crystal & space group & theory & low-frequency dielectric constant \\
\hline
TiV$_2$S$_2$O$_5$ & Pbca, #61 & ML-r2SCAN meta-GGA & 31.5 \\